Estimates, from a fitted model

For each compound: ML-estimated forbidden gap [eV]; ML-estimated shear modulus μ [GPa]; ML-estimated volume per atom [Å³]
Na5As(S2Cl)2, 3.0 11 23.0
AsInSe3 [#62], 1.4 16 25.2
Al0.3Ga0.7CuTe2, 1.5 25 27.0
MnGa1.8Fe0.2Se4, 2.3 21 24.5
Nb0.77Ti2.23O6, 1.0 90 10.67
RbLaSi0.08Ge0.92S4, 3.5 14 27.1
RbLa(VO3)2, 1.2 71 12.53
Ba3NaLa3Ru6O20, 0.47 57 13.10
MoFe2Se5 [#12], 0.8 18 20.8
Y2Te2PbS9, 1.7 20 24.4
CaFe3Mo3O12, 1.3 40 13.07
Cu4As2O3, 1.6 19 14.41
AlGeTe, 1.5 20 27.3
Cu0.99Co0.01HgSI, 1.8 14 26.1
In0.31Ga0.69As, 1.0 39 24.1
Cs2LaNd2PS8, 2.9 17 27.9
Cr0.1Ga1.9O3, 4.4 79 10.57
Pr6Ge6SO24, 5.1 51 13.54
LiAgSiHgSe4, 1.7 15 24.2
CsYS2 [#166], 3.9 28 28.7
Rb5Fe2O5, 2.2 14 20.4
La2PbS5, 1.7 31 24.0
RbMgAs [#129], 1.3 18 28.7
Ga0.11In1.89Se3 [#169], 1.9 15 28.2
Rb4Cu9(InSe3)4, 1.5 17 24.5
In2Se0.05S2.95, 2.2 22 23.2
Ru0.64Ir0.36Se2, 0.76 80 17.79
Al2Bi3Te7I, 0.66 14 33.3
Zn2In2Se5, 2.0 19 25.5
SrRh2(P2O7)2, 2.5 49 12.21
V2MnS4, 0.9 40 17.11
NaVNiO4, 2.2 44 11.89